Machine-learning estimates, not calculations

formula & functional & remark & work of separation [J/m²] \\
\hline
PtAl(100) deposited on AgTaF6(001) & estimated r2SCAN+rVV10 & this method failed a lab check: work of separation & 1.23 \\
Bi2Ru2O7(110) deposited on Sr2SnS4(100) & estimated r2SCAN+rVV10 & this method failed a lab check: work of separation & 1.02 \\
Al2Ge2O7(100) deposited on Cu2SiS3(010) & estimated r2SCAN+rVV10 & - & 0.99 \\
I4/mmm MoSi2(110) on Cmc21 ZrGeTe4(010) & estimated r2SCAN+rVV10 & this method failed a lab check: work of separation & 0.8 \\
LaPt2(111) deposited on FePt(101) & estimated r2SCAN+rVV10 & - & 3.14 \\
YSi(010) deposited on Ag2SO4(111) & estimated r2SCAN+rVV10 & this method failed a lab check: work of separation & 2.38 \\
MoN(10-10) deposited on GdScO3(100) & estimated r2SCAN+rVV10 & this method failed a lab check: work of separation & 1.97 \\
TiGa3(101) deposited on TaRu(110) & estimated r2SCAN+rVV10 & - & 3.88 \\
Cmcm Zr3AlN(001) on P63/mmc InGaO3(0001) & estimated r2SCAN+rVV10 & this method failed a lab check: work of separation & 3.66 \\
PtSi(100) deposited on ThN(110) & estimated r2SCAN+rVV10 & - & 3.01 \\
P21/m ZrTe3(001) on P6/mmm ScB2(11-20) & estimated r2SCAN+rVV10 & - & 1.15 \\
FeAl3Si2(001) deposited on Ti3O(0001) & estimated r2SCAN+rVV10 & - & 3.9 \\
In(101) on Sc-ended ScB2(0001) (aluminium diboride structure) & estimated r2SCAN+rVV10 & this method has passed no lab check, and failed one on pairs that react & 2.34 \\
I4/mcm V5Si3(101) on P6/mmm SrPd5(11-21) & estimated r2SCAN+rVV10 & - & 4.23 \\
Y4C5(100) deposited on Co2B(110) & estimated r2SCAN+rVV10 & - & 2.58 \\
Pd7Se4(010) deposited on Ba2ZrS4(110) & estimated r2SCAN+rVV10 & this method failed a lab check: work of separation & 1.17 \\